| Formula | Method | GB segregation free energy [eV] |
|---|---|---|
| Al with W in solid solution (650 K) | ML-r²SCAN | -0.35 |
| W with Bi in solid solution (850 K) | ML-r²SCAN | -2.30 |
| Br in Ag at 750 K | ML-r²SCAN | -0.50 |
| Rh with O in solid solution (850 K) | ML-r²SCAN | -1.12 |
| Ta with V in solid solution (600 K) | ML-r²SCAN | -0.36 |
| Co with I in solid solution (700 K) | ML-r²SCAN | -1.26 |
| Pt with Zr in solid solution (900 K) | ML-r²SCAN | -0.14 |
| Au with Ta in solid solution (550 K) | ML-r²SCAN | -0.16 |
| Pt with Cr in solid solution (700 K) | ML-r²SCAN | 0.07 |
| Br in Ta at 400 K | ML-r²SCAN | -1.58 |
| Ag with Sn in solid solution (700 K) | ML-r²SCAN | -0.14 |
| Al with V in solid solution (900 K) | ML-r²SCAN | -0.21 |
| Ni with Ru in solid solution (700 K) | ML-r²SCAN | -0.23 |
| Au in Pt at 650 K | ML-r²SCAN | -0.16 |
| Ti with Mg in solid solution (800 K) | ML-r²SCAN | -0.17 |
| Ni with Bi in solid solution (850 K) | ML-r²SCAN | -1.14 |